compound & symmetry & case & theory & isotopically pure κ_ph [W/(m·K)] \\
\hline
GaAg3HgS4 & C222 & at 300 K & ML-r²SCAN & 0.3 \\
ZnMgS₂ & P4̄m2, no. 115 & 300 K & ML-r²SCAN+rVV10 & 19 \\
MnZn₃O₄ & P3₂21, no. 154 & 300 K & ML-r²SCAN & 13 \\
C₁₈H₁₆Ge & C2/c, no. 15 & 300 K & ML-r²SCAN & 1.2 \\